Machine-learning estimates for possibly hypothetical materials (not first-principles results).

ML-r2SCAN+rVV10 run on P6/mmm YSi2(10-10) on Pm-3m SrTiO3(110) (remark: this method failed a lab check) finished: work of separation = 1.15 J m-2
ML-r2SCAN+rVV10 run on SrTa₂O₆ (001) [Pnma]/GdInO₃ (101̄0) [P6₃cm] (remark: this method failed a lab check) finished: work of separation = 1.74 J m-2
ML-r2SCAN+rVV10 run on TmAu (100) [Pm3̄m]/SiO₂ (001) [I4̄2d], fit 2 (remark: this method failed a lab check) finished: work of separation = 3.14 J m-2
ML-r2SCAN+rVV10 run on YZn (110) [Pm3̄m]/NiO (100) [Fm3̄m] (remark: this method failed a lab check) finished: work of separation = 2.31 J m-2